* triclinic KNa₂Pa₃Tl₆S₁₂ [P1̄], temperature: 300: ML-DFT-r2SCAN directionally averaged lattice thermal conductivity κ_l at room temperature for a monoisotopic composition (Peierls–Boltzmann equation, r2SCAN) 0.55 W/(m·K)
* KNb0.5Sb0.5O3/Ba0.5Sr0.5Hf0.75Sn0.25O3 on KTaO3(001): an ML model of a dielectric-dependent hybrid + spin-orbit coupling (remark: this method failed a lab check) barrier height for electrons going from KNb₀.₅Sb₀.₅O₃ to Ba₀.₅Sr₀.₅Hf₀.₇₅Sn₀.₂₅O₃ 2.06 eV